formula	functional	remark	work of separation [J/m²]
NaCl(100) [Fm3̄m]/MgSc₂S₄(110) [Fd3̄m] interface	ML-r2SCAN+rVV10	this method failed a lab check	0.35